Surrogate-model predictions

Task: estimate the estimated r2SCAN+rVV10 result for fcc Pt (111)/hexagonal CdS (0001)A (remark: this method failed a lab check: work of separation).
Answer: work of separation (WoS) 1.81 J m-2

Q: What does estimated r2SCAN+rVV10 give for Ag (001) deposited on LaAlO<sub>3</sub> (11−20) (rhombohedral perovskite structure) (remark: this method failed a lab check: a work of adhesion's change between two substrates)?
A: The interfacial cleavage energy is 0.81 J m-2.

Q: What does estimated r2SCAN+rVV10 give for P4132 Nb3Al2C(110) on Fd-3m C(110) (remark: this method failed a lab check: work of separation)?
A: The work of separation (WoS) is 4.29 J m-2.

Task: estimate the estimated r2SCAN+rVV10 result for γ′-Cu<sub>3</sub>Al (001)/tetragonal BaZrN<sub>2</sub> (001) (remark: this method failed a lab check: work of separation).
Answer: work of separation (WoS) 1.5 J m-2

Task: estimate the estimated r2SCAN+rVV10 result for cubic LaN (100)/orthorhombic PtGeSe (010).
Answer: work of separation (WoS) 0.93 J m-2

Q: What does estimated r2SCAN+rVV10 give for bcc Cr (100)/monoclinic Bi<sub>2</sub>O<sub>3</sub> (010) (remark: this method failed a lab check: work of separation)?
A: The work of separation (WoS) is 1.29 J m-2.

Task: estimate the estimated r2SCAN+rVV10 result for orthorhombic Zr<sub>3</sub>AlN (021)/cubic LaPd<sub>3</sub> (110).
Answer: work of separation (WoS) 3.82 J m-2

Q: What does estimated r2SCAN+rVV10 give for tetragonal Ta<sub>2</sub>Si (112)/cubic Ca (111)?
A: The work of separation (WoS) is 2.21 J m-2.

Q: What does estimated r2SCAN+rVV10 give for tetragonal Hf<sub>3</sub>Si<sub>2</sub> (100)/orthorhombic W<sub>2</sub>C (010)?
A: The work of separation (WoS) is 4.7 J m-2.

Task: estimate the estimated r2SCAN+rVV10 result for L10 MnPt (101)/cubic BaSe (100) (remark: this method failed a lab check: work of separation).
Answer: work of separation (WoS) 1.07 J m-2

Task: estimate the estimated r2SCAN+rVV10 result for fcc Al (110)/cubic RhSi (110).
Answer: work of separation (WoS) 2.38 J m-2

Q: What does estimated r2SCAN+rVV10 give for rutile RuO<sub>2</sub> (101)/tetragonal Mn<sub>2</sub>Au (001)?
A: The work of separation (WoS) is 3.62 J m-2.

Task: estimate the estimated r2SCAN+rVV10 result for Ba (110) deposited on CaZrO<sub>3</sub> (001) (orthorhombic perovskite structure) (remark: this method failed a lab check: a work of adhesion's change between two substrates).
Answer: interfacial cleavage energy 0.75 J m-2

Task: estimate the estimated r2SCAN+rVV10 result for cubic CeO<sub>2</sub> (111)/orthorhombic PtF<sub>4</sub> (110).
Answer: work of separation (WoS) 1.04 J m-2

Task: estimate the estimated r2SCAN+rVV10 result for hexagonal Pd<sub>2</sub>Ge (10-10)/tetragonal CuGaSe<sub>2</sub> (110) (remark: this method failed a lab check: work of separation).
Answer: work of separation (WoS) 1.29 J m-2

Task: estimate the estimated r2SCAN+rVV10 result for tetragonal CrO<sub>2</sub> (110)/bcc W (110).
Answer: work of separation (WoS) 2.98 J m-2

Task: estimate the estimated r2SCAN+rVV10 result for cubic ScAuSn (110)/cubic KCl (100).
Answer: work of separation (WoS) 0.52 J m-2

Q: What does estimated r2SCAN+rVV10 give for tetragonal YSi<sub>2</sub> (001)/cubic YZn (100)?
A: The work of separation (WoS) is 2.79 J m-2.

Q: What does estimated r2SCAN+rVV10 give for orthorhombic SrRuO<sub>3</sub> (010)/hexagonal AuSn (10-10)?
A: The work of separation (WoS) is 1.51 J m-2.

Q: What does estimated r2SCAN+rVV10 give for tetragonal TiSb<sub>2</sub> (101)/tetragonal CuInSe<sub>2</sub> (103) (remark: this method failed a lab check: work of separation)?
A: The work of separation (WoS) is 1.4 J m-2.

Q: What does estimated r2SCAN+rVV10 give for cubic SrTiO<sub>3</sub> (110)/orthorhombic LaFeO<sub>3</sub> (100)?
A: The work of separation (WoS) is 2.91 J m-2.

Task: estimate the estimated r2SCAN+rVV10 result for fcc Al (111)/hexagonal WSe<sub>2</sub> (0001) (remark: this method failed a lab check: work of separation).
Answer: work of separation (WoS) 0.37 J m-2

Task: estimate the estimated r2SCAN+rVV10 result for tetragonal CuAl<sub>2</sub> (110)/rhombohedral RbHoSe<sub>2</sub> (10-11) (remark: this method failed a lab check: work of separation).
Answer: work of separation (WoS) 0.7 J m-2

Task: estimate the estimated r2SCAN+rVV10 result for F-43m InAs(100) on P-43n Ag3PO4(100).
Answer: work of separation (WoS) 1.32 J m-2